Machine-learning estimates, not calculations

ML-estimated HSE06 predicts that interstitially diffusing Au [+1] in InP (F-43m) (zinc-blende) has an energy barrier for diffusion (excluding formation) of 0.66 eV.
estimated HSE06 gives the Cr_i defect as a nearest neighbour of Ga on the Al sublattice in α-Al2O3 (remark: shallow levels aren't counted) a +2/+1 charge-state transition energy above the VBM of 3.46 eV.